Estimated by a model fitted to DFT

| Compound | Theory | Remark | Work of separation W<sub>sep</sub> [J m-2] |
|---|---|---|---|
| tetragonal FeNi(100)/trigonal HfS<sub>2</sub>(0001) interface | ML-estimated r2SCAN+rVV10 | this method failed a lab check: work of separation | 1.25 |
| hexagonal YGa<sub>2</sub>(11-20)/cubic Na<sub>2</sub>Se(111) interface | ML-estimated r2SCAN+rVV10 | this method failed a lab check: work of separation | 0.71 |
| orthorhombic Al<sub>2</sub>TiO<sub>5</sub>(010)/trigonal CaSb<sub>2</sub>O<sub>6</sub>(10-11) interface | ML-estimated r2SCAN+rVV10 | - | 1.15 |
| body-centered cubic V(100)/hexagonal Ru(10-10) interface | ML-estimated r2SCAN+rVV10 | - | 5.53 |
| Pu2C3-type Y<sub>2</sub>C<sub>3</sub>(110)/face-centered cubic Al(110) interface | ML-estimated r2SCAN+rVV10 | - | 2.09 |
| antifluorite Rh<sub>2</sub>P(110)/cubic GaSb(110) interface | ML-estimated r2SCAN+rVV10 | this method failed a lab check: work of separation | 1.86 |
| cubic YPd<sub>3</sub>(110)/tetragonal Zr<sub>3</sub>Te(110) interface | ML-estimated r2SCAN+rVV10 | - | 4.49 |
| trigonal Sb<sub>2</sub>Te(0001)/cubic Cu<sub>3</sub>Au(110) interface | ML-estimated r2SCAN+rVV10 | - | 1.34 |
| CdI2-type PdTe<sub>2</sub>(0001)/cubic RuAl(110) interface | ML-estimated r2SCAN+rVV10 | - | 2.05 |
| P4/mmm NbRu(101) on F-43m YNiBi(100) | ML-estimated r2SCAN+rVV10 | this method failed a lab check: work of separation | 2.88 |
| I-42m V3S(110) on Fd-3m LiGa(100) | ML-estimated r2SCAN+rVV10 | - | 2.16 |
| γ-Ni(100)/orthorhombic Ba<sub>2</sub>ZnBi<sub>2</sub>(110) interface | ML-estimated r2SCAN+rVV10 | this method failed a lab check: work of separation | 1.47 |